At the ML-r2SCAN with HSE06 band edges level, Zn-site vanadium in Ca3Cu2Zn2As4 in P-3m1 (in the growth limit that most favours this defect) (remark: further charges may be stable) shows a defect formation energy E^f for a mid-gap Fermi level of 0.57 eV.

According to ML-DFT (r2SCAN), LiBe2AlO4(011) in Pnma has a specific surface energy of 1.36 J/m^2.

At the ML model of the study of adsorption in HSE06+D4 (starting from r2SCAN's structures) level, MgP2(100) in P21/c shows an adsorption energy E_ads of CO calculated using HSE06 with the D4 dispersion correction of -0.49 eV.

According to ML-DFT (r2SCAN), ZrRh6Ge5 in Immm has a predicted bandgap of 0.00 eV.

According to ML-r2SCAN+rVV10, a film of BaO(100) on YB4(110) (remark: this method failed a lab check) has a work of interfacial separation of 2.07 J/m^2.

According to ML-HSE06 + SOC, the interface of InxAl1−xAs (x = 0.4375) with InxAl1−xP (x = 0.5625) grown on AlAs0.25Sb0.75(001) (remark: this method failed a lab check) has a VBM of In0.4375Al0.5625As relative to In0.5625Al0.4375P of 0.20 eV.

According to ML-hybrid DFT (HSE06), an As vacancy (V_As) in MgSiAs2 in C222 (remark: further charges may be stable) has a charge-state transition level (1−/0) referenced to the VBM of 0.97 eV.

At the ML-DFT (r2SCAN) level, orthorhombic Bi2MoO6(110) shows a specific surface energy of 0.58 J/m^2.